Within ML-r²SCAN, Y₅Zr₃Al₃Zn₆ (P4̄) is found to have a second-order elastic constant C33 of 122 GPa. Within ML-r²SCAN, YHf2Sb4Pt2 (Cmcm) is found to have a second-order elastic constant C33 of 172 GPa. Within ML-r²SCAN, SmMnSi₃ (I4mm) is found to have a second-order elastic constant C33 of 189 GPa. CsLiBrCl (Cc) was studied in ML-r2SCAN+rVV10, where its second-order elastic constant C33 equals 25 GPa. Within ML-r²SCAN, MgRh₂Al₂ (I4/mmm) is found to have a second-order elastic constant C33 of 192 GPa. Mg₂HfTiRh₄ (P4/mmm) was studied in ML-r²SCAN, where its second-order elastic constant C33 equals 274 GPa. Ba₃Pt₇In₂ (R3̄m) was studied in ML-r²SCAN, where its second-order elastic constant C33 equals 179 GPa. LaPt₆Cr₂ (P6/mmm) was studied in ML-r²SCAN, where its second-order elastic constant C33 equals 267 GPa. Within ML-r²SCAN, Ba₈Nb₁₆Si₃GeAu₁₂ (I2₁2₁2₁) is found to have a second-order elastic constant C33 of 121 GPa. Ir₂S₅ (C2/c) was studied in ML-r²SCAN, where its second-order elastic constant C33 equals 287 GPa. Within ML-r²SCAN, LiY₂(CN₂)₂F₃ (P3m1) is found to have a second-order elastic constant C33 of 132 GPa. SrTi₃CrSi₇Ru₉ (Cmcm) was studied in ML-r²SCAN, where its second-order elastic constant C33 equals 281 GPa. AgNiVO₄ (I4̄) was studied in ML-r²SCAN, where its second-order elastic constant C33 equals 96 GPa. Within ML-r²SCAN, YAlFeAu₂ (P4₂/ncm) is found to have a second-order elastic constant C33 of 158 GPa. K₂NiSe₂ (Immm) was studied in ML-r2SCAN+rVV10, where its second-order elastic constant C33 equals 47 GPa. Within ML-r²SCAN, Zn₂In₂Cu₂Te₃Se₃ (Cm) is found to have a second-order elastic constant C33 of 81 GPa. Within ML-r²SCAN, Sr4Ta2O9 (P-3c1) is found to have a second-order elastic constant C33 of 147 GPa. PtAu₂Si₆ (P3̄1m) was studied in ML-r²SCAN, where its second-order elastic constant C33 equals 187 GPa. Within ML-r2SCAN+U, Cd(VO)2(PO4)2 (Fdd2) is found to have a second-order elastic constant C33 of 243 GPa. Within ML-r²SCAN, ScSn2Hf (Pmma) is found to have a second-order elastic constant C33 of 142 GPa. Within ML-r²SCAN, Sc₂Pd₃Sn (P3̄m1) is found to have a second-order elastic constant C33 of 201 GPa. Ca2AgIn (Pmma) was studied in ML-r²SCAN, where its second-order elastic constant C33 equals 59 GPa. Within ML-r²SCAN, Sn6PdPtCu2 (R3) is found to have a second-order elastic constant C33 of 117 GPa. Within ML-r²SCAN, Sn₂PtCu (P2₁/m) is found to have a second-order elastic constant C33 of 150 GPa.